- Ni3ZrO5 (space group P-1): ML-HSE06 estimated VBM–CBM gap 4.21 eV
- CaMgZn2Co2F12 (space group P-1): ML-r2SCAN shear modulus of elasticity 34.1 GPa
- AuCuSe (space group C2221): ML-HSE06 estimated VBM–CBM gap 1.13 eV
- MgGaCrS4 (space group Imma): ML-HSE06 clamped-ion dielectric permittivity ε(∞) 6.43
- bilayer of Mg3Ge2O5(OH)4: ML-r²SCAN+rVV10 (remark: this method failed a lab check) work of separation 0.348 J m-2
- GdWO4Cl (space group C2/m): ML-r²SCAN+U (remark: without LO-TO splitting) highest phonon wavenumber at q = 0 (without LO–TO splitting) 1001 cm-1
- Sm3Co4Sn6Te12Pd8 (space group Cmmm): ML-r2SCAN average linear thermal expansivity at T = 300 K 12.4 ppm/°C
- WSSe monolayer (S side down) on a Ti3C2Cl2 electrode: ML-r²SCAN+rVV10 with HSE06 band edges (remark: this method failed a lab check) electron Schottky barrier 0.62 eV